Output of a DFT surrogate for known or invented materials (not simulated directly)

Crystal & Symmetry & Method & Remark & Result \\
\hline
orthorhombic MgGeN₂ (010)/rhombohedral Al₂O₃ (0001), coincidence cell 2 & - & ML-r²SCAN+rVV10 with HSE06 band edges & - & valence band lineup (MgGeN₂ measured from Al₂O₃) 1.67 eV \\
La2Y3Ga5O15 & P2 & ML-r2SCAN meta-GGA & - & electronic part of the relative permittivity at the r²SCAN level 4.15 \\
TiCrRuSi (titanium chromium ruthenium silicide) & I4/mmm & ML-r2SCAN meta-GGA & - & intraband plasma frequency 2.77 eV \\
largely disordered LuBe gate electrode on amorphous HfO₂, with 4.5 O/nm² at the interface & - & ML-r2SCAN meta-GGA & a learned potential made the glass; this method failed a lab check & effective gate work function φm,eff 3.38 eV \\